Machine-learning estimates, not calculations

monoclinic HfO2 (P21/c), substitutional I on the O sublattice paired with a Ta atom occupying a Hf site by ML-HSE06 (remark: shallow levels aren't counted) => transition level above valence band (+8/+6) 0.15 eV